Learned estimates of DFT results:

With ML-r²SCAN+rVV10 on a learned potential's paths, we obtain for copper vacancy (V_{Cu}) diffusion in BaCuLuTe2Se (Cmcm, orthorhombic) (ion charge: 1, path: the easiest) an E_mig of 1.11 eV.
Calculations on bismuth vacancy (V_{Bi}) diffusion in Bi2Te3 (R-3m, rhombohedral) (ion charge: 3, path: the easiest) with ML-r²SCAN+rVV10 on a learned potential's paths yield an E_mig of 1.41 eV.
With ML-r²SCAN on a learned potential's paths, we obtain for diffusion of interstitial nitrogen in Sc2Ta2N3 (C2/m, monoclinic) (path: the easiest) an E_mig of 1.59 eV.
With ML-r²SCAN+rVV10 on a learned potential's paths, we obtain for chlorine vacancy (V_{Cl}) diffusion in CsMg5Cl11 (C2/m, monoclinic) (ion charge: -1, path: the easiest) an E_mig of 0.56 eV.
With ML-HSE06 on a learned potential's paths, we obtain for diffusion of interstitial sulfur in Zn3SrS4 (I-42m, tetragonal) (path: the easiest) an E_mig of 0.61 eV.
Calculations on Mg migration by the interstitial mechanism in Sr2MgSe3 (Pnma) (charge: 2, path: the easiest) with ML-r²SCAN on a learned potential's paths yield an E_mig of 0.57 eV.
Calculations on Se migration by the interstitial mechanism in HgZn4Se5 (R3m) (path: the easiest) with ML-HSE06 on a learned potential's paths yield an E_mig of 0.30 eV.
Calculations on lanthanum vacancy (V_{La}) diffusion in La7C2Bi3 (Cmmm, orthorhombic) (path: the easiest) with ML-r²SCAN on a learned potential's paths yield an E_mig of 0.91 eV.